A fitted model's guesses (not simulated directly):

ML-DFT (r2SCAN) gives the (110) face of tetragonal Ca₂NiN₂ [I4/mmm] a VBM depth below vacuum of 3.87 eV.
ML-r²SCAN+U and HSE06 gives tetragonal LaCeO₂Cl₂ [P4mm] a total (electronic + ionic) dielectric constant of 16.8.
ML-r²SCAN with hybrid band edges gives amorphous Ta0.8Y0.2O2.3 on SiGe (remark: a learned potential made the glass; this method failed a lab check) a conduction band lineup (insulator measured from the semiconductor) of 1.17 eV.
ML-hybrid DFT (HSE06) predicts that Zn vacancy in Zn5TeS4 [I-4m2] (remark: further charges may be stable) has a (0/−1) thermodynamic transition level above the valence band edge of 0.42 eV.
ML-DFT (r2SCAN) gives the (211̄) face of monoclinic Sr₄Y₃InGaAg₃ [P2₁/m] a work function φ of 2.99 eV.
ML-DFT (r2SCAN) gives the (110) face of monoclinic Ca₂CuIn [Cm] a surface energy per unit area of 0.63 J/m².
ML-hybrid DFT (HSE06) predicts that monoclinic La₃AlTe₆ [P2₁/m] has a ΔH_f of -1.50 eV/atom.
ML-hybrid DFT (HSE06) predicts that the (101) face of tetragonal Sr₃BeS₄ [I4̄2m] (from the bulk band edges) has a VBM depth below vacuum of 5.02 eV.